- trigonal MgAgAu₂Cu₂ in P3̄m1: ML-DFT (r2SCAN) universal elastic anisotropy (A_U) 1.8